crystal & symmetry & case & method & ionization energy [eV] \\
\hline
Y12SnSi4S28 & P1 & (11-1) surface & ML-r2SCAN+D4 & 5.90 \\
CaSbGe4N7(11-20) surface & P63mc, no. 186 & - & ML-r2SCAN & 5.41 \\